half-Heusler MnCuSb; ML-r2SCAN; universal anisotropy index A^U: 0.183
Zr₂MnRh (space group P4/mmm, tetragonal); ML-r2SCAN; universal anisotropy index A^U: 0.61
Ge₃ZnO (space group Cmcm, orthorhombic); ML-r2SCAN; universal anisotropy index A^U: 0.98
Mg₂MnPtO₆ (space group R3̄m, rhombohedral); ML-r²SCAN+U; universal anisotropy index A^U: 0.47
Y4BeIn3 (space group P4/mmm); ML-r2SCAN; universal anisotropy index A^U: 2.61
Ca₂PbHfS₅ (space group Cmc2₁, orthorhombic); ML-r2SCAN; universal anisotropy index A^U: 0.93
CdGa2S4 (space group C2/m); ML-r2SCAN; universal anisotropy index A^U: 1.63
Cr2NiPt (space group Pmma); ML-r2SCAN; universal anisotropy index A^U: 0.56
ZnHf2 (space group Fm-3m); ML-r2SCAN; universal anisotropy index A^U: 1.35
Ba₂AsSe (space group I4₁/amd, tetragonal); ML-r2SCAN; universal anisotropy index A^U: 1.11
Na3(TeSe3)(SeH) (space group P4/mbm); ML-r²SCAN+rVV10; universal anisotropy index A^U: 0.53
Y₂Ge₃O₃N₄ (space group P4̄2₁m, tetragonal); ML-r2SCAN; universal anisotropy index A^U: 0.158
Sr2CuGa3Al4 (space group P-4m2); ML-r2SCAN; universal anisotropy index A^U: 0.132
La₂PtPd₂ (space group Immm, orthorhombic); ML-r2SCAN; universal anisotropy index A^U: 1.88
Sc2MgPt2 (space group Immm); ML-r2SCAN; universal anisotropy index A^U: 1.51
Sc₄Li₃In (space group R3̄m, rhombohedral); ML-r2SCAN; universal anisotropy index A^U: 2.38
Ga2NAs (space group I-42d); ML-r²SCAN+rVV10; universal anisotropy index A^U: 0.69
Sc₁₈Ti₅Co₃C₁₀ (space group P3̄m1, trigonal); ML-r2SCAN; universal anisotropy index A^U: 0.98
Na₂S₂O₇ (space group Pnma, orthorhombic); ML-r2SCAN; universal anisotropy index A^U: 0.46
ThRh₂Ge₂ (space group I4/mmm, tetragonal); ML-r2SCAN; universal anisotropy index A^U: 0.204
PdRuAl4 (space group P4/mmm); ML-r2SCAN; universal anisotropy index A^U: 0.49
Sn₈Nb₃Al (space group R3m, rhombohedral); ML-r2SCAN; universal anisotropy index A^U: 0.200
Al₄CO₄ (space group Cmc2₁, orthorhombic); ML-r2SCAN; universal anisotropy index A^U: 0.257
Mg₂Pd₉Ga (space group P4/mmm, tetragonal); ML-r2SCAN; universal anisotropy index A^U: 2.72